Calculated results with some random noise added

[approximate HSE06] polar orthorhombic HfO2, substitutional Sc on the Hf sublattice next to a V_O vacancy: neutral binding energy = 4.01 eV